Values estimated by a neural network for known or invented materials (not calculations).

Task: estimate the ML-HSE result for the (111) surface of Cs2CeCuF6 (Fm-3m) (from the bulk band edges).
Answer: ionization potential 3.85 eV

Q: What does ML-HSE give for a (3 1 1)-oriented surface of UBaNaN3 (C2/c, No. 15) (from the bulk band edges)?
A: The ionization potential is 3.40 eV.